# Learned estimates of DFT results (not calculations)

| Crystal | Symmetry | Functional | dip position in the reflection spectrum [nm] |
|---|---|---|---|
| Zr3Ru2 | P4/mmm | ML-r²SCAN | 439 |
| Al2Ir2LaY | P-3m1, no. 164 | ML-r²SCAN | 542 |
| Al7Au3CaYb | C2/m, no. 12 | ML-r²SCAN | 614 |
| As6AuCa3Zr2 | P-42m, no. 111 | ML-r²SCAN | 451 |
| Ag6Al2Sr | P4/mmm, no. 123 | ML-r²SCAN | 545 |
| Ba3Pd8Rh | R3m, no. 160 | ML-r²SCAN | 477 |
| AgAu4Sc5 | P4/mmm, no. 123 | ML-r²SCAN | 497 |
| Pd5ScSn | P4/mmm, no. 123 | ML-r²SCAN | 494 |
| In4Mg2Pt3Zn9 | R-3m, no. 166 | ML-r²SCAN | 551 |
| Ni2PdPt6Si18 | Pmm2, no. 25 | ML-r²SCAN | 588 |
| Hf2TiC3 | Pnma | ML-r²SCAN | 517 |
| AuO3Zr4 | P63/mmc, no. 194 | ML-r²SCAN | 566 |
| CaPd2ScZn2 | P-3m1, no. 164 | ML-r²SCAN | 453 |
| AuFeRuV | Pmmm, no. 47 | ML-r²SCAN | 482 |
| GaInPd | F-43m, no. 216 | ML-r²SCAN | 494 |
| Cs4Cu2P | I-42m, no. 121 | ML-r²SCAN | 568 |
| La4Zn4Te2NO6 | R-3m | ML-r²SCAN | 615 |
| Mn5MoPd9Zr5 | R-3m, no. 166 | ML-r²SCAN | 473 |
| Y2ZnIn | R-3m | ML-r2SCAN+rVV10 | 467 |
| Zr3Os2RhZn3 | P-62m | ML-r²SCAN | 597 |
| Ni6ScZn | P4/mmm, no. 123 | ML-r²SCAN | 488 |
| Ag2InZn | P4/mmm, no. 123 | ML-r²SCAN | 582 |
| ScMgAl | P4/nmm | ML-r²SCAN | 455 |
| As2SrTa2 | I4/mmm, no. 139 | ML-r²SCAN | 572 |
| Tc2CuZn5 | I4/mmm | ML-r²SCAN | 516 |
| GaRuVW | F-43m, no. 216 | ML-r²SCAN | 464 |
| Al3Au4Ca | P4/mmm, no. 123 | ML-r²SCAN | 547 |
| GaHfIr8MgSi6 | Cmmm, no. 65 | ML-r²SCAN | 584 |
| Ir4LaSi6U2Zn | P4/mmm, no. 123 | ML-r²SCAN | 501 |
| CuGaIn | Imm2, no. 44 | ML-r²SCAN | 701 |
| Ga10La2Ni3Pd8Ti | Pmm2, no. 25 | ML-r²SCAN | 449 |
| Y2ScCu3 | P4/mmm | ML-r²SCAN | 433 |